Estimates for ideal, clean interfaces

| compound | functional | remark | work of separation W_sep [J m-2] |
|---|---|---|---|
| Cmc2₁ Ag₅SbS₄(010) on P4₃2₁2 SiO₂(100) | ML-predicted r2SCAN+rVV10 | - | 1.97 |
| Fm3̄m HfN(100) on Pnma LaScO₃(100) | ML-predicted r2SCAN+rVV10 | this method failed a lab check: work of separation | 2.04 |